Rough figures, taken from calculations and perturbed at random

3C-gallium monophosphide, defect pair of substitutional tellurium on the phosphorus site and a vacancy on the gallium sublattice (TeP–VGa)
functional: approximate HSE06
charge-state transition level (−/2−) under the CBM: 1.37 eV

zinc-blende gallium monoarsenide, defect pair of an arsenic-on-gallium antisite and substitutional tin on the gallium site (AsGa–SnGa)
functional: approximate HSE06
charge-state transition level (+/0) under the CBM: -0.21 eV

HfZrO4 [Pc], Al on Zr's site next to Si on Hf's site, an ordered alloy
functional: approximate HSE06
remark: the host may rearrange around Al_Zr–Si_Hf(+1)
charge-state transition level (+/0) under the CBM: 5.08 eV

cubic carbon (C) [#227], defect pair of substitutional magnesium and substitutional tin (MgC–SnC)
functional: approximate HSE06
charge-state transition level (+/0) under the CBM: 4.55 eV

diamond cubic Si [Fd-3m], C on Si's site next to interstitial C
functional: approximate HSE06
remark: at or just beyond a band edge in HSE06
charge-state transition level (+/0) under the CBM: 1.61 eV

wurtzite gallium mononitride, defect pair of substitutional lithium on the gallium site and substitutional magnesium on the gallium site (LiGa–MgGa)
functional: approximate HSE06
remark: the host may rearrange around Li_Ga–Mg_Ga(+1); the host may rearrange around Li_Ga–Mg_Ga(0)
charge-state transition level (+/0) under the CBM: 3.58 eV

HfO2 [Pca21], Sc on Hf's site next to Ta on Hf's site
functional: approximate HSE06
remark: some electrons of Sc_Hf–Ta_Hf(-4) may be the host's own
charge-state transition level (2−/4−) under the CBM: 0.75 eV

baddeleyite (zirconium(IV) oxide), defect pair of substitutional scandium on the zirconium site and substitutional titanium on the zirconium site (ScZr–TiZr)
functional: approximate HSE06
charge-state transition level (−/2−) under the CBM: 1 eV